Estimates, from a fitted model

# ML-estimated bulk modulus [GPa]
MgSr2: 17.2
NiSiO3: 141
Mn1.53Ca0.47SiO4 (Fd-3m): 147
Pr2Ir2Se7: 88
Ru5Ho2Ba3O16: 156
ErLuH4: 87
B2SeS2N2: 16.4
WCl: 36.5
Cu7Co: 145
Ca0.9Sr0.1IrO3: 182
ZnH2: 23.2
ZnMo3: 222
Al2Rh2Ce: 118
Zn3Sr2AuAl4: 66
Sb5Te7: 36.0
Te2Pb3Cl2S6: 30.1
CePt2 (Fd-3m): 159
Ce2Si4N6C: 169
NaYSi2O6: 89
NiN2: 208
LiAg3Co2O6: 106
NbFe0.5Cr1.5: 213
Co1.49Al1.51O4: 192
Ni2In7Ce: 74
In5Ag6: 68
Rb2SeBr6: 16.1
MnHfBa2O6: 156
BiSmO3: 84
Li2SbSiO5: 90
Y6Te4Cd6HgSe12: 43.5
Ti0.97V0.03: 103
Hf5Se8: 61